Surrogate-model predictions

ML-r2SCAN+rVV10 run on cubic TmMg(100)/cubic Ar(100) interface (remark: this method failed a lab check: work of separation) finished: work of separation = 0.24 J/m²
ML-r2SCAN+rVV10 run on rhombohedral LiCoO₂(101̄4)/cubic MgSe(100) interface finished: work of separation = 0.49 J/m²
ML-r2SCAN+rVV10 run on tetragonal YB₄(110)/rhombohedral RbLuS₂(0001) interface (remark: this method failed a lab check: work of separation) finished: work of separation = 0.68 J/m²
ML-r2SCAN+rVV10 run on AlB2-type YSi₂(101̄1)/hexagonal Sr(101̄0) interface finished: work of separation = 1.42 J/m²
ML-r2SCAN+rVV10 run on Fm-3m Ag(110) on R-3m KErS2(0001) (remark: this method failed a lab check: work of separation) finished: work of separation = 0.33 J/m²
ML-r2SCAN+rVV10 run on tetragonal Zr₃Te(110)/α-Pt₂Si(112) interface finished: work of separation = 4.52 J/m²
ML-r2SCAN+rVV10 run on tetragonal W₅Si₃(100)/cubic NaF(100) interface (remark: this method failed a lab check: work of separation) finished: work of separation = 0.62 J/m²
ML-r2SCAN+rVV10 run on tetragonal CoPt(100)/bcc Ta(111) interface finished: work of separation = 5.24 J/m²
ML-r2SCAN+rVV10 run on L21 Co₂FeAl(111)/hexagonal Hf₅Si₃(0001) interface finished: work of separation = 4.25 J/m²
ML-r2SCAN+rVV10 run on Pnma NiGe(001) on Fmmm Cs2P3(001) (remark: this method failed a lab check: work of separation) finished: work of separation = 0.39 J/m²
ML-r2SCAN+rVV10 run on bcc Nb(110)/cubic HfRu(100) interface finished: work of separation = 5.18 J/m²
ML-r2SCAN+rVV10 run on Pb(001) on W₂C(111) (remark: this method has passed no lab check, and failed one on pairs that react) finished: work of separation = 2.02 J/m²
ML-r2SCAN+rVV10 run on fcc Au(110)/cubic LaZn(100) interface finished: work of separation = 3.38 J/m²
ML-r2SCAN+rVV10 run on Pnma TiB(210) on Im-3m Na(100) finished: work of separation = 1.05 J/m²
ML-r2SCAN+rVV10 run on tetragonal Y₂BiO₂(101)/rhombohedral YOF(011̄2) interface (remark: this method failed a lab check: work of separation) finished: work of separation = 1.23 J/m²
ML-r2SCAN+rVV10 run on tetragonal Sr₂ZnN₂(001)/rhombohedral NaHF₂(112̄0) interface finished: work of separation = 0.51 J/m²
ML-r2SCAN+rVV10 run on MAX-phase Ti₂AlN(0001)/hexagonal MoSe₂(0001) interface (remark: this method failed a lab check: work of separation) finished: work of separation = 2.05 J/m²
ML-r2SCAN+rVV10 run on R-3m NaTmS2(10-14) on Cmc21 Sr2Nb2O7(010) finished: work of separation = 0.78 J/m²
ML-r2SCAN+rVV10 run on orthorhombic W₂C(010)/cubic YPt₃(111) interface finished: work of separation = 4.38 J/m²
ML-r2SCAN+rVV10 run on bcc Nb(110)/cubic LaS(100) interface finished: work of separation = 1.86 J/m²
ML-r2SCAN+rVV10 run on hexagonal Mg(101̄0)/orthorhombic Sr₂Si(010) interface (remark: this method failed a lab check: work of separation) finished: work of separation = 1.16 J/m²
ML-r2SCAN+rVV10 run on rhombohedral LiCoO₂(101̄4)/spinel Co₃O₄(100) interface finished: work of separation = 2.16 J/m²
ML-r2SCAN+rVV10 run on cubic CoSi₂(111)/orthorhombic Ca₃VN₃(010) interface (remark: this method failed a lab check: work of separation) finished: work of separation = 1.43 J/m²
ML-r2SCAN+rVV10 run on Fm-3m ZrB12(111) on I4/mmm MoSi2(110) finished: work of separation = 4.03 J/m²